Surrogate-model predictions

{"compound": "monoclinic ZrO2", "space_group": "P21/c", "system": "Sr on Zr's site next to a vacancy of Zr", "method": "ML-predicted hybrid DFT (HSE06)", "binding energy (positive if they attract) (Sr_Zr(-2) + v_Zr(-2) → Sr_Zr–v_Zr(-4)) [eV]": 0.74}
{"compound": "α-Al2O3", "system": "O_{i}–As_{Al}", "method": "estimated hybrid DFT (HSE06)", "remark": "shallow levels aren't counted", "transition level above valence band (+3/+2) [eV]": 0.44}
{"compound": "sinoite (Si2N2O)", "system": "Mn_{i}–Li_{Si}", "method": "surrogate hybrid DFT (HSE06)", "binding energy (positive if they attract) (Fermi level at mid-gap) [eV]": 3.48}
{"compound": "baddeleyite-type HfO2", "system": "Cu_{i}–Cu_{i}", "method": "estimated hybrid DFT (HSE06)", "binding energy (positive if they attract) (Cu_i(-1) + Cu_i(+1) → Cu_i–Cu_i(0)) [eV]": 1.02}
{"compound": "monoclinic ordered Hf0.5Zr0.5O2", "space_group": "Pc, no. 7", "system": "N_{i}–Ta_{Hf}, alloy in an ordered configuration", "method": "ML-hybrid DFT (HSE06)", "binding energy (positive if they attract) (Ta_Hf(-3) + N_i(-1) → Ta_Hf–N_i(-4)) [eV]": 0.16}
{"compound": "α-quartz SiO2", "system": "Li_{i}–C_{O}", "method": "ML-hybrid DFT (HSE06)", "remark": "shallow levels aren't counted", "transition level above valence band (0/-1) [eV]": 4.35}
{"compound": "bixbyite In2O3", "space_group": "Ia-3", "system": "Cl on O's site next to interstitial F", "method": "estimated hybrid DFT (HSE06)", "remark": "shallow levels aren't counted", "transition level above valence band (+1/0) [eV]": 0.5}
{"compound": "2H-MoS2", "system": "V_{S}–La_{Mo}", "method": "ML-estimated hybrid DFT (HSE06)", "remark": "shallow levels aren't counted", "transition level above valence band (+1/0) [eV]": 0.25}
{"compound": "wurtzite AlN", "space_group": "P63mc", "system": "Zr on Al's site next to interstitial Na", "method": "ML-predicted hybrid DFT (HSE06)", "remark": "shallow levels aren't counted", "transition level above valence band (+2/+1) [eV]": 3.82}
{"compound": "beta-Si3N4", "space_group": "P63/m", "system": "Ag on Si's site next to Al on Si's site", "method": "ML-hybrid DFT (HSE06)", "binding energy (positive if they attract) (Ag_Si(+1) + Al_Si(0) → Ag_Si–Al_Si(+1)) [eV]": 0.37}
{"compound": "cubic AlAs", "system": "O_{i}–Co_{i}", "method": "ML-predicted hybrid DFT (HSE06)", "binding energy (positive if they attract) (Co_i(+1) + O_i(0) → Co_i–O_i(+1)) [eV]": 0.25}
{"compound": "cubic Sc2O3", "space_group": "Ia-3, no. 206", "system": "interstitial Fe (Fe_{i}) diffusion, bixbyite, 3+ charge state", "method": "ML-predicted DFT (r2SCAN)", "migration barrier [eV]": 1.46}